Estimates, from a fitted model

ML-estimated forbidden gap [electron volts]
K2Al2SnP4 1.75
LiTa4RhO12 (lithium tantalum rhodium oxide) 2.66
Zn4In5AgSe12 (zinc indium silver selenide) 1.58
CsSrSeF 4.04
Mg1.96Zn0.04Si (magnesium zinc silicide) 0.87
HfTl2SnS4 (hafnium thallium tin sulfide) 1.45
AgGaO0.03S1.97 2.68
Al0.95In0.05P (aluminum indium phosphide) 2.47
O0.25Te0.75 0.94
Sr2YAg5Se6 (strontium yttrium silver selenide) 1.49
Al0.7Ga0.3CuTe2 (aluminum gallium copper telluride) 1.68
MgZnSn2As4 (magnesium zinc tin arsenide) 0.88
In2CF2 2.07
Ag3K0.3Na0.7O2 (silver potassium sodium oxide) (Pbca, no. 61) 1.67
Na2Ge3(SbS5)2 2.27
Pr2Dy8S15 (praseodymium dysprosium sulfide) 2.29